Estimated by a model fitted to DFT

RuAl(110) on TiAl-ended Ti3AlC(111) (antiperovskite structure) was studied in surrogate r2SCAN+rVV10 (remark: this method has passed no lab check, and failed one on pairs that react), where its work of separation equals 4.83 J/m². Ta-terminated ditantalum nitride (10−11) (ε-Fe2N type) covered by beryllium (0001) was studied in surrogate r2SCAN+rVV10 (remark: this method has passed no lab check, and failed one on pairs that react), where its work of separation equals 3.95 J/m². Pm-3m PrHg (110) deposited on P6/mmm SrPd5 (0001) was studied in surrogate r2SCAN+rVV10, where its work of separation equals 3.48 J/m². Within surrogate r2SCAN+rVV10, Fm-3m Al(100) on Cmcm Pd3S(001) is found to have a work of separation of 3.36 J/m². Within surrogate r2SCAN+rVV10, Fd-3m LiGa (111) deposited on P4/mmm TiAlN2 (001) [rock salt (100)] is found to have a work of separation of 1.4 J/m². Within surrogate r2SCAN+rVV10, P-6m2 ZrTe(10-10) on P4/nmm CaHCl(001) (remark: this method failed a lab check: work of separation) is found to have a work of separation of 0.36 J/m². Within surrogate r2SCAN+rVV10, Cmcm Fe3Al2Si4(001) on P-62m CaAgAs(0001) (remark: this method failed a lab check: work of separation) is found to have a work of separation of 1.27 J/m². Within surrogate r2SCAN+rVV10, La-terminated lanthanum oxyorthosilicate (010) (X1 oxyorthosilicate type) covered by AgMg (110) (remark: this method failed a lab check: a work of adhesion's change between two substrates) is found to have a work of separation of 0.89 J/m². gallium oxide (100) (β-gallia structure) covered by aluminum (001) was studied in surrogate r2SCAN+rVV10 (remark: this method failed a lab check: a work of adhesion's change between two substrates), where its work of separation equals 0.69 J/m². Within surrogate r2SCAN+rVV10, I4/mmm NbGa3 (001) deposited on Fm-3m sodium chloride (100) (remark: this method failed a lab check: work of separation) is found to have a work of separation of 0.76 J/m². Within surrogate r2SCAN+rVV10, Fm-3m palladium (110) deposited on P2_1/m PbTi3O7 (100) (remark: this method failed a lab check: work of separation) is found to have a work of separation of 1.14 J/m². Within surrogate r2SCAN+rVV10, yttrium fluoride (111) (β-YF3 type) covered by CuPd (110) (remark: this method failed a lab check: a work of adhesion's change between two substrates) is found to have a work of separation of 0.59 J/m².